Please note that all values here are machine-learned estimates of the indicated method's results, not actual calculations or measurements. Some random noise has been added.

The table lists the ML-estimated HSE06 interstitial-to-cluster binding energy for the vacancy-centred Zn3V cluster in silicon after capturing an interstitial Pt atom (remark: all defects neutral) as about 2.64 eV.
The ML-estimated HSE06 prediction for the binding energy (separated minus paired, all defects neutral) of SiGe containing a single Pt interstitial and the F interstitial as nearest neighbours is about 1.14 eV.
At the ML-estimated HSE06 level, the stepwise interstitial binding energy for the Te4V cluster in Si after capturing Cr at an interstitial site (remark: all defects neutral) is about 0.2 eV.
Within ML-estimated HSE06, the interstitial trapping energy for the Pt_i defect added to the B4V complex in silicon (remark: all defects neutral) comes to 3.69 eV.
Q: What is the ML-estimated HSE06 defect-defect binding energy for a defect pair in SiGe, ordered as zinc blende (the real alloy is random) with a single Cd atom replacing Si next to the Ni_Si substitutional defect (remark: all defects neutral)? A: 0.2 eV.
Our ML-estimated HSE06 estimate of the interstitial-to-cluster binding energy for an interstitial vanadium atom attached to a complex of one vacancy and two Sb on adjoining lattice sites in germanium (remark: all defects neutral) is 2.2 eV.
Property: trap binding energy (last interstitial only, all species neutral, positive if trapped); system: a complex of one vacancy and one In on adjoining lattice sites in Ge (Fd-3m) with an extra Nb atom between lattice sites attached; ML-estimated HSE06 value: 2.2 eV.
The ML-estimated HSE06 prediction for the association energy (energy released on pairing, with all species neutral) of the 1NN complex of substitutional Ge with the Na_i defect in Si is 0.15 eV.
Note that the ML-estimated HSE06 incremental binding energy (separate cluster and interstitial minus the combined complex, all neutral) for a single Ni interstitial added to a vacancy with two N on neighbouring lattice sites in Ge (Fd-3m) is 2.2 eV.
We report the ML-estimated HSE06 neutral-state binding energy for substitutional Bi and the Nb_Ge substitutional defect side by side in Ge (Fd-3m) as 1.36 eV.
ML-estimated HSE06 puts the defect-pair binding energy for SiGe containing Ca substituting for Si and the Mn interstitial as nearest neighbours (remark: all defects neutral) at 1.9 eV.
For the binding energy (separated minus paired, all defects neutral) for the Ba-on-Si substitution directly beside Sn on the Si sublattice in Si, the ML-estimated HSE06 value is 0.52 eV.
We consider the ZnC2V complex in silicon, for which the ML-estimated HSE06 total binding energy (fully separated minus clustered, neutral charge states throughout) is 2.3 eV.
According to ML-estimated HSE06, the pair dissociation energy (energy needed to split the neutral pair into isolated neutral defects) for silicon with one Hf atom in an interstitial position sitting right next to Ag occupying one Si site equals about 2.3 eV.
At the ML-estimated HSE06 level, the association energy (energy released on pairing, with all species neutral) for an extra C atom between lattice sites and Fe at an interstitial site side by side in silicon is 1.1 eV.
Property: stepwise interstitial binding energy; system: an extra O atom between lattice sites trapped by a monovacancy with one As substituted in its first shell in Si (remark: all defects neutral); ML-estimated HSE06 value: about 2.5 eV.
For interstitial Co with a single Ga atom replacing Si as its nearest neighbour in SiGe, ordered as zinc blende (the real alloy is random), we find the ML-estimated HSE06 pair binding strength (energy by which the neutral pair lies below its separate neutral constituents) to be about 0.96 eV.
Evaluating the binding energy of the added interstitial for the complex formed when the H_i defect joins the dopant-decorated vacancy BeV in Si (remark: all defects neutral) with ML-estimated HSE06 gives 2.7 eV.
